Rough figures, taken from calculations and perturbed at random

Compound & Symmetry & Case & Theory & Remark & Result \\
\hline
m-ZrO$_2$ & - & Hf-Ti pair (Hf$_{\mathrm{Zr}}$–Ti$_{\mathrm{Zr}}$) & approximate hybrid DFT (HSE06) & - & E$_{bind}$ for neutral pair from neutral constituents (positive = bound) -0.21 eV \\
HfO2 & Pca21 & Al on Hf's site next to N on O's site & approximate hybrid DFT (HSE06) & - & E$_{bind}$ for Fermi energy at mid-gap (positive = bound) -0.44 eV \\
4H-SiC & No. 186 & vacancy-vacancy pair (V$_{\mathrm{Si}}$–V$_{\mathrm{Si}}$) & approximate hybrid DFT (HSE06) & v_Si–v_Si(-3) can rearrange into a lower defect; the host may rearrange around v_Si–v_Si(-3); v_Si can rearrange into a lower defect & E$_{bind}$ for V$_{\mathrm{Si}}$[2-] + V$_{\mathrm{Si}}$[1-] → (V$_{\mathrm{Si}}$–V$_{\mathrm{Si}}$)[3-] (positive = bound) -0.29 eV \\
ordered Hf$_{0.5}$Zr$_{0.5}$O$_2$ & No. 7 & La-Ti pair (La$_{\mathrm{Hf}}$–Ti$_{\mathrm{Hf}}$), alloy with ordered site occupancy & approximate hybrid DFT (HSE06) & - & E$_{bind}$ for Fermi energy at the conduction band edge (positive = bound) 0.13 eV \\
Y2O3 & Ia-3 & La migration by the interstitial mechanism, bixbyite, charge +3 & approximate DFT (r2SCAN) & - & 3D migration barrier 2.01 eV \\
GaN & - & B-Li pair (B$_{\mathrm{Ga}}$–Li$_{\mathrm{Ga}}$) & approximate hybrid DFT (HSE06) & - & ε(1-/2-) − E$_v$ 1.28 eV \\
alpha-Al$_2$O$_3$ & No. 167 & La-Y pair (La$_{\mathrm{Al}}$–Y$_{\mathrm{Al}}$) & approximate hybrid DFT (HSE06) & - & ε(0/1-) − E$_v$ 7.92 eV \\
Si & - & N-vacancy pair (N$_{\mathrm{Si}}$–V$_{\mathrm{Si}}$) & approximate hybrid DFT (HSE06) & - & E$_{bind}$ for N$_{\mathrm{Si}}$[1+] + V$_{\mathrm{Si}}$[0] → (N$_{\mathrm{Si}}$–V$_{\mathrm{Si}}$)[1+] (positive = bound) 2.24 eV \\
C & Fd-3m & Mo migration by the interstitial mechanism, diamond-cubic, charge 0 & approximate hybrid DFT (HSE06) & At the highest saddle the closed shell isn't the lowest electronic state & 3D migration barrier 3.7 eV \\
AlN & - & Ge-Ti pair (Ge$_{\mathrm{Al}}$–Ti$_{\mathrm{Al}}$) & approximate hybrid DFT (HSE06) & - & E$_c$ − ε(1-/2-) 0.2 eV \\
A-La$_2$O$_3$ & - & N incorporated on the O sublattice & approximate hybrid DFT (HSE06) & the host may rearrange around N_O(+2) & ε(2+/0) − E$_v$ 1.76 eV \\
zinc-blende ZnSe & F-43m & Al on Zn's site next to a vacancy of Zn & approximate hybrid DFT (HSE06) & the host may rearrange around Al_Zn–v_Zn(+1) & ε(1+/0) − E$_v$ -0.01 eV \\